ML-r2SCAN gives a neutral O vacancy in Sr5Ti5O13 [P4/m] (O-rich) a ΔEf of 6.08 eV.
ML-r2SCAN predicts that a neutral O monovacancy in Gd₃MnO₇ [Cmcm] (O-rich) has a ΔEf of 0.54 eV.